# Surrogate-model predictions for known or invented materials (not first-principles results)

ScInN2 (No. 187) was studied in ML-HSE, where its ε_inf equals 6.9.
RbTlS5 (No. 8) was studied in ML-r²SCAN, where its electronic dielectric permittivity εel (r2SCAN meta-GGA) equals 5.0.